compound	space group	system	method	remark	result
RbSb(SeO4)2	R32	-	ML-r²SCAN	-	m_h (∥ ab) 6.6 m_e
In4CuSn2Se7	Cmc21	-	ML-r2SCAN+rVV10	-	total solar absorptance of an opaque surface 67.7 %
LaNiRuSi2	I-4m2	-	ML-r²SCAN	-	ħω_p,min 3.33 eV
V13W3	I-4m2	-	ML-r²SCAN	-	cohesive energy E_c including the spin-orbit interaction 5.23 eV atom⁻¹
KRe6Se8Cl3	P-1	-	ML-r²SCAN	-	predicted minimum vertical gap between the valence and conduction bands 1.75 eV
ordered Hg0.75Zn0.25S	P2221	-	ML-r²SCAN	-	longitudinal piezoelectric e constant maximised over direction 0.55 C/m²
FeRh5Ga4	I-4m2	-	ML-r²SCAN	-	resistivity–mean free path product along the worst axis 30.8 ×10⁻¹⁶ Ω m²
Tl2PuBr6	P-31m	-	ML-r2SCAN+rVV10	-	hole mass parallel to the c-axis 1.31 m_e
SrMgSn3N4	C2	-	ML-r2SCAN+rVV10	-	Young modulus 106 GPa
ScCrZn	P4/nmm	-	ML-r²SCAN	-	d(log moment)/d(log volume) 0.83
Ni2GaAsO6	R3	-	ML-r²SCAN	-	hole polaron binding energy 305 meV
Ba2Rh6BAs	R-3m	-	ML-r²SCAN	-	imaginary part of the dielectric constant at a wavelength of 633 nm 19.5
Ca3CoPtAu3	P4/mmm	-	ML-r²SCAN	-	Poisson's coefficient ν 0.333
Sr2PtZn3Ga4	P-4m2	-	ML-r²SCAN	-	unscreened plasma energy of the conduction electrons 5.49 eV
Y5SnGe2	I4/mcm	-	ML-r²SCAN	-	avg. Im ε_inter for λ from 800 to 2500 nm 24.9
Fr2KF4	I4/mmm	-	ML-r²SCAN	-	width of the hyperbolic region 0.202 eV
SrLu4Cu2O7	I4/mmm	-	ML-r²SCAN	-	Young modulus 152 GPa
NaNi3F7	C2/c	absolute temperature 300 K	ML-r²SCAN	-	median mean free path of heat-carrying phonons 14.9 nm
VZn4PH2O10	P-1	-	ML-HSE	-	electronic zero-frequency reflectivity R(0) 0.076
a-Al28.4Zr12.2O44.6N14.9	-	-	ML-r2SCAN with HSE06's shift	a learned potential made the glass; this method failed a lab check	n(633 nm) 2.008
Rb3UTe4	P2/c	-	ML-r2SCAN+rVV10	-	magnetization M 0.000 μB per atom
Mg3Fe2O6	P-1	at 300 K	ML-r2SCAN+U	-	κ_lat (grain size 100 nm) 5.1 W/(m·K)
Ag2Ni3Mg	P63/mmc	-	ML-r²SCAN	-	minimum Drude plasma frequency over polarization directions 4.20 eV
Sr4Ta5HgMo5S4	R-3m	-	ML-r2SCAN+rVV10	-	magnetization 0.022 T